Surrogate-model predictions (not calculations).

Within ML-DFT (r2SCAN), Cu12IrMo5O24(1 1 2) in P1 is found to have a surface energy per unit area of 0.4 J m⁻².
Within ML-DFT (r2SCAN), the (-111) surface of Ca4AlTi3Si4O19F in P-1 is found to have a surface energy per unit area of 1.0 J m⁻².